Machine-learning estimates, not calculations

monoclinic ZrO2, interstitial F atom and one Te atom in place of a host O atom side by side | estimated HSE06 (remark: shallow levels aren't counted) | energy of the +5/+3 transition above the valence band top 0.9 eV
cubic Y2O3 (space group Ia-3), Y on the O site next to an extra, interstitial K atom | ML-predicted HSE06 (remark: shallow levels aren't counted) | +4/+2 level relative to the VBM 3.02 eV